ML estimates for materials that may not exist.

Bi3OBr7 (P3m1, trigonal) | ML-r2SCAN+rVV10 shifted to the HSE06 gap | estimated absorption onset energy minus bandgap 0.21 eV
Cu2CaSiS4 (I-42m, tetragonal) | ML-r2SCAN shifted to the HSE06 gap | estimated absorption onset energy minus bandgap 0.32 eV
ZnIrSbS2 (Pca21) | ML-r2SCAN+rVV10 shifted to the HSE06 gap | estimated absorption onset energy minus bandgap 0.29 eV
BiYO3 (bismuth yttrium oxide) (P6_3/mmc, hexagonal) | ML-r2SCAN+U shifted to the HSE06 gap | estimated absorption onset energy minus bandgap 0.57 eV
Al6Ba2Na3O12F (Cm, monoclinic) | ML-r2SCAN shifted to the HSE06 gap | estimated absorption onset energy minus bandgap 0.51 eV
LiSnF5 (lithium tin fluoride) (Cc, monoclinic) | ML-r2SCAN shifted to the HSE06 gap | estimated absorption onset energy minus bandgap 0.24 eV
Ba3Zr2S7 (barium zirconium sulfide) (Cmmm, orthorhombic) | ML-r2SCAN+rVV10 shifted to the HSE06 gap | estimated absorption onset energy minus bandgap 0.48 eV
Mn3Pb(SiO4)4 (Pm) | ML-r2SCAN+U shifted to the HSE06 gap | estimated absorption onset energy minus bandgap 0.25 eV
LiFeH2As2O6 (I-42d, tetragonal) | ML-r2SCAN+U shifted to the HSE06 gap | estimated absorption onset energy minus bandgap 0.06 eV
Al2Ga2Fe2Sr3O12 (P2_1, monoclinic) | ML-r2SCAN+U shifted to the HSE06 gap | estimated absorption onset energy minus bandgap 0.04 eV
UNbO5 (uranium niobium oxide) (P222_1, orthorhombic) | ML-r2SCAN+U shifted to the HSE06 gap | estimated absorption onset energy minus bandgap 0.52 eV
CsKCd2Cl6 (P4/mmm) | ML-r2SCAN shifted to the HSE06 gap | estimated absorption onset energy minus bandgap 1.00 eV
Sr2NiRhO6 (strontium nickel rhodium oxide) (C2/m, monoclinic) | ML-r2SCAN+U shifted to the HSE06 gap | estimated absorption onset energy minus bandgap 0.10 eV
C24H28LiN8PrS4 (I-4, tetragonal) | ML-r2SCAN+rVV10 shifted to the HSE06 gap (remark: 4f levels left out) | estimated absorption onset energy minus bandgap 0.05 eV
Nb2Ta4Ca3Na2Rb4O21 (P-1, triclinic) | ML-r2SCAN shifted to the HSE06 gap | estimated absorption onset energy minus bandgap 0.40 eV
RbTe2TaSe4 (Ama2, orthorhombic) | ML-r2SCAN+rVV10 shifted to the HSE06 gap | estimated absorption onset energy minus bandgap 0.09 eV
Pb2MgWO6 (PMW) (P2_1/c, monoclinic) | ML-r2SCAN shifted to the HSE06 gap | estimated absorption onset energy minus bandgap 0.22 eV
RbKSe3 (rubidium potassium selenide) (Cmc2_1, orthorhombic) | ML-r2SCAN+rVV10 shifted to the HSE06 gap | estimated absorption onset energy minus bandgap 0.13 eV
Rb3Rh2F9 (rubidium rhodium fluoride) (R3m, rhombohedral) | ML-r2SCAN shifted to the HSE06 gap | estimated absorption onset energy minus bandgap 0.06 eV
K2LiCdCl5 (Cmc21) | ML-r2SCAN+rVV10 shifted to the HSE06 gap | estimated absorption onset energy minus bandgap 0.20 eV
Tl2CaHgCl6 (thallium calcium mercury chloride) (P4mm, tetragonal) | ML-r2SCAN+rVV10 shifted to the HSE06 gap | estimated absorption onset energy minus bandgap 0.30 eV
AlTi4Y2NaO13 (Fdd2, orthorhombic) | ML-r2SCAN shifted to the HSE06 gap | estimated absorption onset energy minus bandgap 0.19 eV
TiRhLaSrO6 (P2_1, monoclinic) | ML-r2SCAN shifted to the HSE06 gap | estimated absorption onset energy minus bandgap 0.23 eV
HfPdC6N6 (Fm-3m, cubic) | ML-r2SCAN shifted to the HSE06 gap | estimated absorption onset energy minus bandgap 0.14 eV
AgCoC4O4 (C2/c) | ML-r2SCAN shifted to the HSE06 gap | estimated absorption onset energy minus bandgap 0.06 eV
BeB2O4 (P-1, triclinic) | ML-r2SCAN shifted to the HSE06 gap + spin-orbit coupling | estimated absorption onset energy minus bandgap 0.40 eV
K3Cu(CN)4 (tripotassium tetracyanocuprate) (R3c, rhombohedral) | ML-r2SCAN shifted to the HSE06 gap | estimated absorption onset energy minus bandgap 0.03 eV
PrHIBr (R3m, rhombohedral) | ML-r2SCAN+rVV10 shifted to the HSE06 gap (remark: 4f levels left out) | estimated absorption onset energy minus bandgap 0.18 eV
C5H9N2O8Lu (C222_1, orthorhombic) | ML-r2SCAN+rVV10 shifted to the HSE06 gap | estimated absorption onset energy minus bandgap 0.09 eV
AgAl2Se3I (Cm) | ML-r2SCAN+rVV10 shifted to the HSE06 gap | estimated absorption onset energy minus bandgap 0.59 eV
Ba8As3NBr4 (R-3m) | ML-r2SCAN+rVV10 shifted to the HSE06 gap | estimated absorption onset energy minus bandgap 0.08 eV
V(C4O4)F·2H2O (P21/c) | ML-r2SCAN+U shifted to the HSE06 gap | estimated absorption onset energy minus bandgap 0.09 eV